Approximate values: calculated results with some random noise added.

Approximate r²SCAN | Ga in place of Ge or Si at the interface of Si0.75Ge0.25 on Si(110) (1.19×10¹⁴ per cm²) (remark: the alloy is an ordered stand-in) | energy at the Si site in bulk Si0.75Ge0.25 relative to the main interface site | 0.00 eV
For diffusion of oxygen-site sulfur via oxygen vacancies in wurtzite ZnO (P6_3mc, q=0) (remark: In r2SCAN, at the highest saddle, a mostly filled level lies 0.18 eV above the host's conduction edge, so with that method's gap the defect may not hold this charge there), approximate HSE gives the highest TS energy among impurity hops as 1.95 eV.
For a system consisting of P42/mnm GeO2(101) on P63/mmc BN(0001), the approximate r2SCAN+rVV10 with HSE06 band edges CBO (GeO2 − BN) is about -4.48 eV.
The short answer is that the approximate HSE energy of segregation to the interface from within In0.5Ga0.5As for a substitutional Al impurity (Ga or In site) at the In0.5Ga0.5As/InP(001) interface (areal density 1.43 × 10¹⁴ cm⁻²) is -0.2 eV.
For the lowest obtained energy ΔE_min at 4.47 Å defect spacing and charge -3, measured from the closest-pair configuration of the yttrium-carbon pair (YZr–CO) in monoclinic ZrO2, approximate r²SCAN yields -0.25 eV.
The (2−/4−) transition level below the conduction band obtained with approximate HSE for Sr on Hf's site next to Sr on Hf's site in HfZrO4 (Pc, an ordered alloy) (remark: Sr_Hf–Sr_Hf(-4) can rearrange into a lower defect) is 4.41 eV.
Note on Mg on Ga's site next to a vacancy of O in β-Ga2O3 (C2/m): complex binding energy (positive means attraction) for neutral defects with approximate HSE is 2.01 eV.
For the P_Si defect coordinated to 1 Co and 4 Si at site 2 in plane 2 of Si/a-Co0.50Si0.50 junction sample 1, we find the approximate r2SCAN (VASP, relaxed, k points: 4) segregation energy relative to the bulk to be about -0.79 eV.
The approximate PBE0 complex binding energy (positive means attraction) for C_O^2+ + F_O^1+ -> (C_O-F_O)^3+ for the fluorine-carbon pair (FO–CO) in monoclinic Ga2O3 (remark: the host may rearrange around C_O–F_O(+3); the host may rearrange around C_O(+2)) is about -0.3 eV.
Approximate r2SCAN+rVV10 with HSE06 band edges | a SnO (001)/InGaP2 (100) [zincblende (110)] junction | VBO (SnO − InGaP2) | -0.34 eV
Within the approximate HSE approximation, the complex binding energy (positive means attraction) for neutral defects for the yttrium-nitrogen pair (YTi–NO) in anatase TiO2 takes the value about 2.09 eV.
If you need the complex binding energy (positive means attraction) for n-type limit, E_F = E_c for the vacancy-vacancy pair (VMo–VMo) in molybdenite (MoS2) (P6_3/mmc) (remark: v_Mo–v_Mo(-3) may not be converged; v_Mo–v_Mo can rearrange into a lower defect; v_Mo(-3) may not be converged), approximate HSE gives 1.52 eV.
